- rhombohedral LaAlO₃(0001) contacted by CoSn₂(110): ML-r²SCAN+rVV10 with HSE06 band edges (remark: this method failed a lab check) n-type SBH 1.29 eV
- HfPO₄ (space group P2/c): ML-r²SCAN predicted band gap E_g 4.46 eV
- a-As₄₃Se₃₇Sr₂₀: ML-r²SCAN+rVV10 (remark: a learned potential made the glass) density (d) 4.64 g/cm^3
- Cs₂IrO₃ (space group Cmce), (010) face: ML-r²SCAN VBM depth below vacuum 2.21 eV
- P63/m Si3N4(11-20) on I-42d MgGeAs2(110): ML-r²SCAN+rVV10 (remark: this method failed a lab check) ideal work of separation 1.99 J/m2
- NaCuMnTe₂ (space group P2₁/c): ML-HSE06 predicted band gap E_g 2.02 eV
- Fe₂PtAl₃ (space group R3̄m): ML-r²SCAN shear modulus 82 GPa
- YCuTeS (space group P2₁/c), aluminum-on-sulfur substitution (AlS), at the chemical potential limit most favorable to the defect: ML-r²SCAN with HSE06 band edges (remark: further charges may be stable) midgap formation energy 3.53 eV
- ZnHf₂O₅ (space group Cmcm), pair of Hf_Zn and Zn_Hf antisite defects, charge: 0: ML-r²SCAN ΔE for site exchange of a nearby atom pair 0.52 eV
- Ti₃Mn₂Al₇Fe₁₂ (space group P2/m): ML-r²SCAN B_0 130 GPa
- amorphous Ta85Nb15 oxide: ML-r²SCAN+rVV10 (remark: a learned potential made the glass) elastic modulus 88 GPa
- amorphous Si30Te22Ga48: ML-r²SCAN+D3 (remark: a learned potential made the glass) predicted E_g excluding tail states 1.45 eV